K8AlP3S20 in P-1 by ML-HSE => predicted electronic band gap 3.37 eV
tetragonal Pb₂Ba(OH)₄Cl₂ in P4mm by ML-r²SCAN+rVV10 => effective mass of holes 1.75 m0
TiP on F-terminated diamond(001) by ML-r²SCAN => interfacial energy -2.38 J/m2
trigonal Cs₃KLi₂HfF₁₀ in P3m1, T = 300 K by ML-r²SCAN => κL (isotopically pure) 0.70 W/m-K